Approximate values from a learned model for known or invented materials (not first-principles results):

At the ML-r2SCAN+rVV10 level, amorphous Sb53S44Se3 (remark: a learned potential made the glass) shows a mean bond distance of 2.609 Å. At the ML-r2SCAN+rVV10 level, amorphous Mg89Sc11 oxide (remark: a learned potential made the glass) shows a mean bond distance of 2.051 Å.